Compound & Theory & Remark & low-frequency dielectric constant \\
\hline
amorphous Ta72Y28 oxide & ML-r²SCAN & a learned potential made the glass & 18.7 \\
Sn₀.₈₇P₀.₁₃ glass & ML-r²SCAN & a learned potential made the glass & 27.0 \\